Estimates, from a fitted model

For each compound: ML-estimated Poisson's ratio; ML-estimated volume modulus [GPa]; ML-estimated volume per atom [Å³]; ML-estimated shear modulus [GPa]; ML-estimated Debye characteristic temperature [kelvins]
ZrH4C4O10 is 0.28 22.5 11.4 14.2 340
CoDyB4 is 0.19 204 9.7 159 700
SeTiV is 0.22 96 15.9 63 390
GaRu2Zr3 is 0.33 154 17.9 59 320
Co0.85Cl0.15 is 0.31 130 12.7 54 370
KFe1.98Co0.02As2 is 0.27 40.5 20 22.4 230
cubic Al2Ni3Ge3O12 (space group Ia-3d, No. 230) is 0.28 189 9.8 95 650
Tl4Se3 is 0.32 22.1 29 9.5 110
TiP3RuO11 is 0.21 52 12.5 42.9 470
Ru0.94Os0.06 is 0.24 330 13.6 197 530
Y4S is 0.26 57 28 31.7 270
OSi2Ta2 is 0.26 209 14.0 112 410
Hf3Ta2C3N2 is 0.21 287 11.7 196 510
Gd2ZnTe4O12 is 0.28 61 15.0 29.7 280
AlTe3 is 0.26 19.8 32 11.8 160
Ba0.42Ni4Sb2.85Sn9.15 is 0.28 86 22 40.8 260